Rough figures, taken from calculations and perturbed at random

Calculations on Sr on Hf's site next to Ti on Hf's site in monoclinic HfO2 in P21/c with approximate DFT-HSE06 (remark: the host may rearrange around Sr_Hf–Ti_Hf(0); the host may rearrange around Sr_Hf(0)) yield an association energy (positive = bound) for (Sr(Hf)-Ti(Hf))^0 from Sr(Hf)^0 + Ti(Hf)^0 of 0.78 eV.